{"formula": "Ru3Sn2Te2", "sg": "#166", "xc": "ML-r2SCAN meta-GGA", "unscreened plasma frequency [eV]": 2.50}
{"formula": "C12H16B2CdO6", "sg": "#2", "xc": "ML-r²SCAN+rVV10", "effective mass (holes) [mₑ]": 7.0}
{"formula": "TaSi2 on GaN(0001)", "xc": "ML-r²SCAN with HSE06 band edges", "remark": "this method failed a lab check", "φBn [eV]": 0.70}
{"formula": "ScAgGa2Al2", "sg": "#164", "xc": "ML-r2SCAN meta-GGA", "estimated electronic band gap [eV]": 0.00}
{"formula": "Ba2Cu2HfS5", "sg": "#12", "case": "V_Hf[0], hafnium-rich environment", "xc": "ML-r²SCAN+rVV10", "formation enthalpy [eV]": 6.55}
{"formula": "CsHf2Re3MoN10 (2 0 -1) surface", "sg": "#2", "xc": "ML-r2SCAN meta-GGA", "E_surf [J/m²]": 0.49}
{"formula": "SbAsSe3", "sg": "#14", "xc": "ML-r²SCANh", "remark": "without LO-TO splitting", "highest Γ-point phonon frequency [cm-1]": 270}
{"formula": "RbErBeCl6", "sg": "P3", "xc": "ML-r²SCAN+rVV10", "conduction-band effective mass [mₑ]": 4.5}